Surrogate-model predictions for possibly hypothetical materials.

[ML-r2SCAN meta-GGA] SrTa4Ga4PbO18 in Cmcm: cohesive energy including spin-orbit coupling = 6.10 eV/atom